Output of a DFT surrogate for materials that may not exist (not calculations).

With ML-r2SCAN, we obtain for FrPaO3 (space group Fd-3m) (at 300 K) a Wigner coherence term as a percentage of total κL of 5.4. Calculations on Mg4P2O9 (space group P-3c1, trigonal) (absolute temperature 300 K) with ML-r2SCAN yield a Wigner coherence term as a percentage of total κL of 7.7. Calculations on Sr2OCl2 (space group Fddd, orthorhombic) (absolute temperature 300 K) with ML-r2SCAN yield a Wigner coherence term as a percentage of total κL of 11.5. Calculations on Mg2OBr2 (space group Ibam) (at 300 K) with ML-r²SCAN+rVV10 yield a Wigner coherence term as a percentage of total κL of 8.5. Calculations on Sr4HfTiO8 (strontium hafnium titanium oxide) (space group Pbam, orthorhombic) (absolute temperature 300 K) with ML-r²SCAN+U yield a Wigner coherence term as a percentage of total κL of 20.0. With ML-r2SCAN, we obtain for Bi12TiS20 (bismuth titanium sulfide) (space group I23, cubic) (absolute temperature 300 K) a Wigner coherence term as a percentage of total κL of 44.6. With ML-r²SCAN+U, we obtain for Ba8Fe2Ru2O13 (space group C2/m) (at 300 K) a Wigner coherence term as a percentage of total κL of 11.6. Calculations on Ag3VSe3S (space group R3m) (at 300 K) with ML-r²SCAN+rVV10 yield a Wigner coherence term as a percentage of total κL of 7.3. With ML-r²SCAN+rVV10, we obtain for Sr2WSe4 (strontium tungsten selenide) (space group P21/m, monoclinic) (absolute temperature 300 K) a Wigner coherence term as a percentage of total κL of 15.4. With ML-r2SCAN, we obtain for Fe3BO6 (space group Pmma, orthorhombic) (absolute temperature 300 K) a Wigner coherence term as a percentage of total κL of 7.4. With ML-r2SCAN, we obtain for CdInBi2As2 (cadmium indium bismuth arsenide) (space group P1, triclinic) (absolute temperature 300 K) a Wigner coherence term as a percentage of total κL of 8.2. Calculations on InAlS3 (space group R-3) (at 300 K) with ML-r²SCAN+rVV10 yield a Wigner coherence term as a percentage of total κL of 6.1.